Machine-learning estimates, not calculations

Q: What does ML-HSE06 give for a single Al atom replacing Si next to Al at a site normally held by Si in 4H-SiC?
A: The binding energy (positive if they attract) (between neutral defects) is 0.23 eV.

Q: What does surrogate HSE06 give for an extra N atom between lattice sites and substitutional P on the Hf site on neighbouring sites in monoclinic HfO2?
A: The binding energy (positive if they attract) (Fermi level at the host's own trapped hole's level) is 1.62 eV.

Q: What does estimated HSE06 give for an Al vacancy beside Na replacing an Al atom in α-Al2O3 (remark: shallow levels aren't counted)?
A: The transition level below conduction band (-4/-5) is 5.17 eV.